quartz-type GeO2 (0001)/Ga (010) interface by ML-r²SCAN+rVV10 with HSE06 band edges -> electron barrier 0.55 eV